Estimates from a network trained on simulations for known or invented materials (not first-principles results).

At the ML-r2SCAN+rVV10 with HSE06 band edges level, I4/mmm NbGa3(001) on Pnnm OsP2(101), fit 2 (remark: this method failed a lab check) shows a Schottky barrier height for electrons of 0.64 eV.
According to ML-r2SCAN+rVV10 with HSE06 band edges, the SmRh(110)/AlSb(110) interface (remark: this method failed a lab check; 4f levels left out) has a Schottky barrier height for electrons of 0.83 eV.
At the ML-r2SCAN+rVV10 with HSE06 band edges level, the Ag(100)/CaPtO3(011) interface, fit 2 (remark: this method failed a lab check) shows a Schottky barrier height for electrons of 1.72 eV.
According to ML-r2SCAN+rVV10 with HSE06 band edges, Pm-3m HfRu(110) on F-43m BeS(111)A, fit 3 (remark: this method failed a lab check) has a Schottky barrier height for electrons of 1.28 eV.
According to ML-r2SCAN+rVV10 with HSE06 band edges, the PtCoO2(0001)/hexagonal MoS2(0001) interface (remark: this method failed a lab check) has a Schottky barrier height for electrons of 0.63 eV.
According to ML-r2SCAN+rVV10 with HSE06 band edges, the LiZn(100)/MgBr2(0001) interface (remark: this method failed a lab check) has a Schottky barrier height for electrons of 0.41 eV.
At the ML-r2SCAN+rVV10 with HSE06 band edges level, the Sb(0001)/ZnSiN2(010) interface (remark: this method failed a lab check) shows a Schottky barrier height for electrons of 2.48 eV.
According to ML-r2SCAN+rVV10 with HSE06 band edges, the WB2(0001)/NaI(100) interface (remark: this method failed a lab check) has a Schottky barrier height for electrons of 1.15 eV.
According to ML-r2SCAN+rVV10 with HSE06 band edges, the α-W(110)/MnTe(0001) interface (remark: this method failed a lab check) has a Schottky barrier height for electrons of 1.01 eV.
According to ML-r2SCAN+rVV10 with HSE06 band edges, the Pt5Se4(001)/triclinic HfZrO4(001) [baddeleyite (001)] interface (remark: this method failed a lab check) has a Schottky barrier height for electrons of 2.27 eV.
According to ML-r2SCAN+rVV10 with HSE06 band edges, the Ir2P(100)/orthorhombic BaTiO3(100) interface (remark: this method failed a lab check) has a Schottky barrier height for electrons of 0.77 eV.
According to ML-r2SCAN+rVV10 with HSE06 band edges, the IrSi(010)/tetragonal BaTiO3(110) interface (remark: this method failed a lab check) has a Schottky barrier height for electrons of 0.01 eV.
At the ML-r2SCAN+rVV10 with HSE06 band edges level, P-6m2 WC(11-20) on P-4m2 InGaP2(001) [zincblende (100)] (remark: this method failed a lab check) shows a Schottky barrier height for electrons of 0.92 eV.
At the ML-r2SCAN+rVV10 with HSE06 band edges level, the TmAu(110)/BiAlO3(11-20) interface (remark: this method failed a lab check; 4f levels left out) shows a Schottky barrier height for electrons of 0.57 eV.
According to ML-r2SCAN+rVV10 with HSE06 band edges, the Fe2B(001)/CuBr(110) interface (remark: this method failed a lab check) has a Schottky barrier height for electrons of 1.04 eV.
According to ML-r2SCAN+rVV10 with HSE06 band edges, the LaCuO3(11-20)/Zn2PN3(100) interface (remark: this method failed a lab check) has a Schottky barrier height for electrons of 3.42 eV.